| Compound | Method | Remark | Mass per unit volume [g/cc] |
|---|---|---|---|
| non-crystalline Al0.43Si0.37Y0.2OxNy (N/(N+O) = 0.35) | ML-r²SCAN+rVV10 | a learned potential made the glass | 3.49 |
| non-crystalline Si0.93Al0.07OxNy (N/(N+O) = 0.85) | ML-r²SCAN+rVV10 | a learned potential made the glass | 2.99 |
| non-crystalline Si0.9Ta0.1OxNy (N/(N+O) = 0.53) | ML-r²SCAN+rVV10 | a learned potential made the glass | 3.52 |
| non-crystalline Ga2O3-SnO2-SiO2 (32.5 mol% Ga2O3 and 7.9 mol% SiO2, balance SnO2) | ML-r²SCAN+rVV10 | a learned potential made the glass | 5.80 |
| amorphous Fe64B26P10 | ML-DFT (r2SCAN) | a learned potential made the glass | 6.88 |
| amorphous Fe27Co57B16 | ML-DFT (r2SCAN) | a learned potential made the glass | 8.12 |
| amorphous In57Si43 oxide | ML-r²SCAN+rVV10 | a learned potential made the glass | 4.90 |
| non-crystalline Ga2O3-SnO2-In2O3-HfO2 (25.7 mol% Ga2O3, 17.1 mol% In2O3 and 15.7 mol% HfO2, balance SnO2) | ML-r²SCAN+rVV10 | a learned potential made the glass | 6.61 |
| amorphous Si77Ni23 | ML-DFT (r2SCAN) | a learned potential made the glass | 4.26 |
| non-crystalline ZnO-In2O3-SiO2 (24.7 mol% SiO2 and 23.5 mol% In2O3, balance ZnO) | ML-r²SCAN+rVV10 | a learned potential made the glass | 5.45 |
| non-crystalline Nb61Se14Ta25 | ML-r²SCAN+rVV10 | a learned potential made the glass | 9.96 |
| non-crystalline Sn0.63Hf0.37O2 | ML-r²SCAN+rVV10 | a learned potential made the glass | 7.60 |
| non-crystalline As5Se72Te23 | ML-r²SCAN+rVV10 | a learned potential made the glass | 4.68 |
| non-crystalline Si0.67B0.19Al0.14OxNy (N/(N+O) = 0.22) | ML-r²SCAN+rVV10 | a learned potential made the glass | 2.39 |
| non-crystalline Hf0.89Al0.07Sr0.04OxNy (N/(N+O) = 0.29) | ML-r²SCAN+rVV10 | a learned potential made the glass | 9.29 |
| non-crystalline Ga0.9Pb0.1O1.45 | ML-r²SCAN+rVV10 | a learned potential made the glass | 5.57 |
| non-crystalline Ge7Sb3Te90 | ML-r²SCAN+rVV10 | a learned potential made the glass | 5.68 |
| amorphous La82Al18 oxide | ML-r²SCAN+rVV10 | a learned potential made the glass | 5.85 |
| non-crystalline As28Te72 | ML-r²SCAN+rVV10 | a learned potential made the glass | 5.51 |
| amorphous In53Fe47 oxide | ML-r²SCAN+rVV10 | a learned potential made the glass | 6.24 |
| a-Al5B8Fe76P11 | ML-DFT (r2SCAN) | a learned potential made the glass | 6.97 |
| non-crystalline Ca0.85Nb0.15O1.225 | ML-r²SCAN+rVV10 | a learned potential made the glass | 3.31 |
| amorphous Bi54La46 oxide | ML-r²SCAN+rVV10 | a learned potential made the glass | 7.22 |
| amorphous Ga26Ge23Se51 | ML-r²SCAN+rVV10 | a learned potential made the glass | 4.84 |
| non-crystalline Ga0.5In0.3Zn0.2O1.4 | ML-r²SCAN+rVV10 | a learned potential made the glass | 5.84 |
| non-crystalline Hf10Sb4Se10Te76 | ML-r²SCAN+rVV10 | a learned potential made the glass | 5.89 |
| non-crystalline In9Se85Si6 | ML-r²SCAN+rVV10 | a learned potential made the glass | 4.37 |
| a-Co61Fe27Y12 | ML-DFT (r2SCAN) | a learned potential made the glass | 7.62 |
| non-crystalline As35Sb37Te28 | ML-r²SCAN+rVV10 | a learned potential made the glass | 5.74 |
| amorphous Ge32As32La36 | ML-r²SCAN+rVV10 | a learned potential made the glass | 6.03 |
| amorphous Ca42Al38Hf20 oxide | ML-r²SCAN+rVV10 | a learned potential made the glass | 4.42 |
| amorphous Ta76Zn24 oxide | ML-r²SCAN+rVV10 | a learned potential made the glass | 7.42 |